ML-r2SCAN+rVV10 with HSE06 band edges gives the tetragonal Nb5Se4 (100)/cubic InP (110) contact (remark: this method failed a lab check) an electron Schottky barrier of 0.3 eV.
ML-r2SCAN+rVV10 gives orthorhombic ordered YSi0.5Ge0.5 (Immm, orthorhombic) a formation energy of -0.9 eV/atom.
ML-r2SCAN+rVV10 gives single-layer PdSe2 on a Mo (111) electrode a work of separation without relaxation of 5.2 J/m2.
ML-r2SCAN predicts that monoclinic Ag3 In1 Sr1 (Cm, monoclinic) has a Drude plasma energy ħΩ_p of 4.3 eV.
ML-r2SCAN+rVV10 predicts that tetragonal Ba8 Bi5 Br1 (I-4, tetragonal) has a formation energy of -1.4 eV/atom.
ML-r2SCAN+rVV10 with HSE06 band edges predicts that the β-Mo2N (001)/orthorhombic BiInO3 (100) contact (remark: this method failed a lab check) has an electron Schottky barrier of 1.5 eV.
ML-r2SCAN+rVV10, with HSE06's ε∞ predicts that Tl2LaPuSe4 (P-1) has a static relative permittivity of 19.
ML-r2SCAN predicts that orthorhombic Ba1 Ga2 Zn1 (Pnma, orthorhombic) has a Drude plasma energy ħΩ_p of 2.6 eV.